Estimated by a model fitted to DFT

Formula & Method & Remark & Interfacial work of separation [J m-2] \\
\hline
cubic cadmium sulfide (110)/cubic scandium nitride (100) & estimated r²SCAN+rVV10 & - & 0.55 \\
palladium(001)–MnP-type platinum silicide (210) interface & estimated r²SCAN+rVV10 & this method has passed no lab check, and failed one on pairs that react & 3.49 \\
hexagonal holmium(10$\bar{1}$0)/rhombohedral Ca$_{2}$PI(0001) & estimated r²SCAN+rVV10 & this method failed a lab check: work of separation & 0.5 \\
CrB-type tantalum monoboride (001)/rhombohedral RbTmS$_{2}$(10$\bar{1}$4) & estimated r²SCAN+rVV10 & this method failed a lab check: work of separation & 1.37 \\
B2 YAg(110)/B2 HoMg(100) & estimated r²SCAN+rVV10 & - & 1.99 \\
hexagonal neodymium(0001)/tetragonal KAgO(101) & estimated r²SCAN+rVV10 & this method failed a lab check: work of separation & 0.98 \\
cubic lanthanum nitride (100)/orthorhombic La$_{3}$TaO$_{7}$(001) & estimated r²SCAN+rVV10 & - & 1.96 \\
hexagonal SrPd$_{5}$(0001)/hexagonal barium nickelate (10$\bar{1}$0) & estimated r²SCAN+rVV10 & this method failed a lab check: work of separation & 1.12 \\
antiperovskite Ti$_{3}$AlN(100)/1:2 ordered perovskite barium magnesium niobate (01$\bar{1}$1) & estimated r²SCAN+rVV10 & this method failed a lab check: work of separation & 3.33 \\
C15 MgCu$_{2}$(100)/hexagonal hafnium(10$\bar{1}$0) & estimated r²SCAN+rVV10 & - & 3.47 \\
cubic argon(110)/antifluorite sodium telluride (110) & estimated r²SCAN+rVV10 & - & 0.1 \\
cubic SrTl(111)/tetragonal tin(101) & estimated r²SCAN+rVV10 & - & 1.33 \\